# Approximate values from a learned model for real and hypothetical materials (not first-principles results)

compound  space group  case  theory  diffusion barrier [eV]
Ca2HfMnO6  I4mm  Ca migration by the vacancy mechanism, charge: 2, path: the easiest  ML-r²SCAN on a learned potential's paths  2.59
Sc5O6  P6_3/mcm  vacancy-mediated oxygen self-diffusion, path: the easiest  ML-r²SCAN on a learned potential's paths  2.17
Ti9V2SnSb2Ir4O3  Fd-3m  vacancy-mediated oxygen self-diffusion, path: the easiest  ML-r²SCAN on a learned potential's paths  2.95
Mn2CoB2  Cmmm  B migration by the vacancy mechanism, path: the easiest  ML-r²SCAN on a learned potential's paths  0.98
Ag5HfB5  C2/m  boron interstitial migration, path: the easiest  ML-r²SCAN on a learned potential's paths  1.05
NiPdSn  P4/nmm  Sn migration by the interstitial mechanism, path: the easiest  ML-r²SCAN on a learned potential's paths  0.71
Cr2O3 (chromic oxide)  P6_3cm  vacancy-mediated oxygen self-diffusion, ion charge: -2, path: the easiest  ML-r²SCAN+U on a learned potential's paths  1.37
Ba2Mn2OSe2F2  I4/mmm  vacancy-mediated fluorine self-diffusion, ion charge: -1, path: the easiest  ML-r²SCAN on a learned potential's paths  0.53
BaScCoO2  P1  vacancy-mediated barium self-diffusion, ion charge: 2, path: the easiest  ML-r²SCAN+U on a learned potential's paths  1.24
PbNb2O4  Pbcm  vacancy-mediated lead self-diffusion, ion charge: 2, path: the easiest  ML-HSE06 on a learned potential's paths  1.15
YTi2CrO7  Cm  Y migration by the vacancy mechanism, charge: 3, path: the easiest  ML-HSE06 on a learned potential's paths  2.78
InN (indium(III) nitride)  F-43m  nitrogen interstitial migration, path: the easiest  ML-r²SCAN+rVV10 on a learned potential's paths  1.51
C17H19NO3  P2_1  vacancy-mediated hydrogen self-diffusion, ion charge: 3, path: the easiest  ML-HSE06 on a learned potential's paths  0.69
Zn8TeSe7  P-4m2  vacancy-mediated selenium self-diffusion, ion charge: -2, path: the easiest  ML-r²SCAN+rVV10 on a learned potential's paths  1.62
YCuMg30O32  P4/mmm  yttrium interstitial migration, ion charge: 2, path: the easiest  ML-HSE06 on a learned potential's paths  2.40
BaAc2Al2TiO9  P3m1  vacancy-mediated aluminum self-diffusion, ion charge: 2, path: the easiest  ML-r²SCAN on a learned potential's paths  3.05